Estimates for ideal, clean interfaces

C2/c CaGa4O7(100) on R3m MoS2(0001); ML-predicted r2SCAN+rVV10; work of separation per unit area 0.5 J/m2
hexagonal Pt2Ge (10-10) on a rhombohedral NaHoS2 (0001) substrate; ML-predicted r2SCAN+rVV10 (remark: this method failed a lab check: work of separation); work of separation per unit area 0.6 J/m2
tetragonal Gd2BiO2 (001) on an orthorhombic CaAg (010) substrate; ML-predicted r2SCAN+rVV10; work of separation per unit area 2 J/m2
I4/mmm SrGa4(112) on Fm-3m LiF(100); ML-predicted r2SCAN+rVV10 (remark: this method failed a lab check: work of separation); work of separation per unit area 0.4 J/m2